Properties predicted by machine learning for known or invented materials

Calculations on TaNbS4 in R3m with ML-DFT (r2SCAN) yield an estimated energy gap of 0.00 eV.
Calculations on tetragonal In2ZnZr in I4/mmm with ML-DFT (r2SCAN) yield an estimated energy gap of 0.00 eV.